Values estimated by a neural network for real and hypothetical materials:

ML-r2SCAN+rVV10 run on K3Be2VHg6S12 (P21) finished: minimum lattice thermal conductivity κ_min = 0.413 W m⁻¹ K⁻¹
ML-DFT-r2SCAN run on Ba2MgCu4Ni2Ir (Pmma) (remark: probably metallic, and in good metals electrons carry most of the heat) finished: minimum lattice thermal conductivity κ_min = 0.580 W m⁻¹ K⁻¹